Machine-learning estimates for possibly hypothetical materials (not first-principles results)

Crystal & Functional & Remark & Electron barrier from the first layer into the second [eV] \\
\hline
In0.625Al0.375P0.375Sb0.625/Al0.8125Ga0.1875Sb on In0.0625Ga0.9375Sb(001) & ML-HSE06 with spin–orbit coupling & this method failed a lab check & 0.5 \\
Ge/Zn0.3125Cd0.4375Mg0.25S on GaP(001) & ML-HSE06 with spin–orbit coupling & this method failed a lab check & -0.1 \\
In₀.₉₃₇₅Al₀.₀₆₂₅As₀.₉₃₇₅Sb₀.₀₆₂₅–In₀.₅Al₀.₅Sb heterointerface, coherently strained to (110)-oriented InAs & ML-HSE06 with spin–orbit coupling & this method failed a lab check & 1.1 \\
GaP–AlAs₀.₅₆₂₅P₀.₄₃₇₅ heterointerface, coherently strained to (001)-oriented AlAs₀.₄₃₇₅P₀.₅₆₂₅ & ML-HSE06 with spin–orbit coupling & this method failed a lab check & -0.2 \\
Zn₀.₆₈₇₅Cd₀.₃₁₂₅Se–Sn heterointerface, coherently strained to (001)-oriented Zn₀.₈₇₅Cd₀.₁₂₅Se & ML-HSE06 with spin–orbit coupling & this method failed a lab check & 0.2 \\
In0.75Ga0.25P/GaAs0.8125P0.125Sb0.0625 on ZnSe(001) & ML-HSE06 with spin–orbit coupling & this method failed a lab check & 0.1 \\
Hg0.375Zn0.625S0.3125Te0.6875/In0.625Ga0.375As on In0.6875Al0.3125As(110) & ML-HSE06 with spin–orbit coupling & this method failed a lab check & -0.4 \\
InP₀.₈₇₅Sb₀.₁₂₅–In₀.₉₃₇₅Al₀.₀₆₂₅P heterointerface, coherently strained to (110)-oriented GaSb & ML-HSE06 with spin–orbit coupling & this method failed a lab check & 0.1 \\
In₀.₃₁₂₅Al₀.₆₈₇₅Sb–Al₀.₆₂₅Ga₀.₃₇₅As₀.₃₁₂₅Sb₀.₆₈₇₅ heterointerface, coherently strained to (001)-oriented GaSb & ML-HSE06 with spin–orbit coupling & this method failed a lab check & -0.2 \\
In₀.₆₂₅Ga₀.₃₇₅P–Al₀.₉₃₇₅Ga₀.₀₆₂₅As heterointerface, coherently strained to (001)-oriented GaAs₀.₆₁P₀.₃₉ & ML-HSE06 with spin–orbit coupling & this method failed a lab check & 0.0 \\
Si0.09375Ge0.90625/In0.5625Al0.4375P on Si0.25Ge0.75(001) & ML-HSE06 with spin–orbit coupling & this method failed a lab check & 0.1 \\
AlAs₀.₂₅Sb₀.₇₅–In₀.₈₁₂₅Al₀.₁₈₇₅P heterointerface, coherently strained to (001)-oriented Ge & ML-HSE06 with spin–orbit coupling & this method failed a lab check & 0.1 \\
In0.75Al0.25As0.9375Sb0.0625/InAs on InP0.625Sb0.375(001) & ML-HSE06 with spin–orbit coupling & this method failed a lab check & -0.3 \\
Si₀.₀₆₂₅Ge₀.₉₃₇₅–GaAs heterointerface, coherently strained to (110)-oriented Ge & ML-HSE06 with spin–orbit coupling & this method failed a lab check & 0.0 \\
Al₀.₈₁₂₅Ga₀.₁₈₇₅As₀.₇₅Sb₀.₂₅–Al₀.₅Ga₀.₅P heterointerface, coherently strained to (001)-oriented In₀.₀₆₂₅Al₀.₉₃₇₅As₀.₅P₀.₅ & ML-HSE06 with spin–orbit coupling & this method failed a lab check & -0.1 \\
In₀.₃₁₂₅Ga₀.₆₈₇₅As–In₀.₈₁₂₅Al₀.₁₈₇₅As₀.₂₅P₀.₇₅ heterointerface, coherently strained to (001)-oriented InP & ML-HSE06 with spin–orbit coupling & this method failed a lab check & 0.4 \\
MgTe–Hg₀.₅Zn₀.₂₅Mg₀.₂₅Te heterointerface, coherently strained to (001)-oriented CdTe & ML-HSE06 with spin–orbit coupling & this method failed a lab check & -1.3 \\
AlAs0.6875P0.3125/AlAs on Al0.1875Ga0.8125As(001) & ML-HSE06 with spin–orbit coupling & this method failed a lab check & 0.2 \\
In0.125Al0.875N/Mg0.25Cd0.125Zn0.625O on ZnO(10−10) & ML-HSE06 with spin–orbit coupling & this method failed a lab check & -0.9 \\
MgS–Zn₀.₈₇₅Mg₀.₁₂₅Se heterointerface, coherently strained to (001)-oriented InAs & ML-HSE06 with spin–orbit coupling & this method failed a lab check & -0.7 \\
In₀.₆₂₅Ga₀.₃₇₅As₀.₆₈₇₅P₀.₃₁₂₅–In₀.₅₆₂₅Al₀.₄₃₇₅As heterointerface, coherently strained to (001)-oriented InP & ML-HSE06 with spin–orbit coupling & this method failed a lab check & 0.4 \\
Si₀.₅Ge₀.₅–Si₀.₈₁₂₅Ge₀.₁₈₇₅ heterointerface, coherently strained to (110)-oriented ZnS₀.₆₂₅Te₀.₃₇₅ & ML-HSE06 with spin–orbit coupling & this method failed a lab check & -0.2 \\
Si₀.₅₃₁₂₅Ge₀.₄₆₈₇₅–Si₀.₉₃₇₅Ge₀.₀₆₂₅ heterointerface, coherently strained to (001)-oriented Si₀.₇₅Ge₀.₂₅ & ML-HSE06 with spin–orbit coupling & this method failed a lab check & -0.3 \\
In₀.₈₁₂₅Ga₀.₁₈₇₅P–In₀.₁₂₅Al₀.₃₇₅Ga₀.₅As heterointerface, coherently strained to (110)-oriented Ge & ML-HSE06 with spin–orbit coupling & this method failed a lab check & 0.3 \\
Hg₀.₀₆₂₅Cd₀.₀₆₂₅Mg₀.₈₇₅S–Al₀.₉₃₇₅Ga₀.₀₆₂₅P heterointerface, coherently strained to (110)-oriented Ge & ML-HSE06 with spin–orbit coupling & this method failed a lab check & -0.1 \\
In0.0625Al0.5625Ga0.375Sb/Cd0.4375Mg0.5625S0.4375Se0.5625 on InP(001) & ML-HSE06 with spin–orbit coupling & this method failed a lab check & -0.5 \\
GaP0.8125Sb0.1875/AlAs on InAs(001) & ML-HSE06 with spin–orbit coupling & this method failed a lab check & 0.3 \\
AlAs₀.₁₈₇₅P₀.₈₁₂₅–InAs₀.₄₃₇₅P₀.₅₆₂₅ heterointerface, coherently strained to (110)-oriented InP & ML-HSE06 with spin–orbit coupling & this method failed a lab check & -0.2 \\
In₀.₂₅Al₀.₃₁₂₅Ga₀.₄₃₇₅N–In₀.₀₆₂₅Al₀.₆₂₅Ga₀.₃₁₂₅N heterointerface, coherently strained to (0001)-oriented GaN & ML-HSE06 with spin–orbit coupling & this method failed a lab check & 0.9 \\
In₀.₄₃₇₅Al₀.₄₃₇₅Ga₀.₁₂₅P–In₀.₂₅Al₀.₇₅As₀.₉₃₇₅P₀.₀₆₂₅ heterointerface, coherently strained to (001)-oriented GaAs & ML-HSE06 with spin–orbit coupling & this method failed a lab check & 0.0 \\
In₀.₈₁₂₅Ga₀.₁₈₇₅As–In₀.₃₁₂₅Ga₀.₆₈₇₅As heterointerface, coherently strained to (001)-oriented In₀.₂₅Ga₀.₇₅As & ML-HSE06 with spin–orbit coupling & this method failed a lab check & 0.2 \\
In0.25Ga0.75As0.1875Sb0.8125/Hg0.5Zn0.5Te on GaSb(001) & ML-HSE06 with spin–orbit coupling & this method failed a lab check & 0.1 \\